Machine-learning estimates, not calculations

- Pb(111) on an anatase-structured TiO2(001) substrate: estimated r2SCAN+rVV10 (remark: this method failed a lab check: a work of adhesion's change between two substrates) work of separation W_sep 0.54 J/m²
- LiF(100)/Sr3P4(100) interface: estimated r2SCAN+rVV10 work of separation W_sep 0.24 J/m²
- Y2BiO2(001)/TaN(10-10) (P-6m2) interface: estimated r2SCAN+rVV10 work of separation W_sep 2.76 J/m²
- I4/mmm TiGa3(112) on Ibam V6Si5(010): estimated r2SCAN+rVV10 work of separation W_sep 3.25 J/m²
- Fm-3m TiN(100) on Pnnm CaCl2(010): estimated r2SCAN+rVV10 (remark: this method failed a lab check: work of separation) work of separation W_sep 0.34 J/m²
- LiZn(110)/RbO(001) interface: estimated r2SCAN+rVV10 (remark: this method failed a lab check: work of separation) work of separation W_sep 0.38 J/m²
- SrIn2P2(10-10)/SnSe(100) (Pnma) interface: estimated r2SCAN+rVV10 work of separation W_sep 0.43 J/m²
- HfTe2(0001)/InBi(001) interface: estimated r2SCAN+rVV10 work of separation W_sep 0.29 J/m²
- Ag3Sn(100)/TiS2(0001) interface: estimated r2SCAN+rVV10 (remark: this method failed a lab check: work of separation) work of separation W_sep 0.79 J/m²
- NdGa2(10-12)/TmAu(111) interface: estimated r2SCAN+rVV10 work of separation W_sep 2.4 J/m²
- AgMg(110) on a Mo2C(111) substrate: estimated r2SCAN+rVV10 (remark: this method has passed no lab check, and failed one on pairs that react) work of separation W_sep 2.42 J/m²
- ZrTe3(001)/PbS(100) interface: estimated r2SCAN+rVV10 (remark: this method failed a lab check: work of separation) work of separation W_sep 0.34 J/m²